A fitted model's guesses for possibly hypothetical materials (not simulated directly):

* Sr2GeAs2 (P21/c): ML-r2SCAN+rVV10 mean electron mass 0.5 m_e
* triclinic CuV$_{2}$O$_{6}$ (P-1): ML-r2SCAN+U (remark: without LO-TO splitting) top optical phonon 966 cm-1
* Pbca HfO2(010) on F-43m GaAs(110): ML-r2SCAN+rVV10 (remark: this method failed a lab check) work of separation 1.1 J/m²
* monoclinic BaFe$_{2}$(SeO$_{3}$)$_{4}$(10-2) surface (P2/c), from the bulk band edges: ML-r2SCAN+U ionization energy 6.5 eV
* Si$_{0.63}$Al$_{0.22}$La$_{0.15}$O$_{1.815}$ glass: ML-r2SCAN (remark: a learned potential made the glass) estimated gap with tail states 4.4 eV
* amorphous W51Ta29Co20: ML-r2SCAN (remark: a learned potential made the glass) density 16.4 g/cm³
* orthorhombic BaPt$_{2}$SiAs (Cmcm): ML-r2SCAN estimated band gap 0.0 eV
* cubic BaMnO$_{3}$(110) surface: ML-r2SCAN+U ionization energy 6.0 eV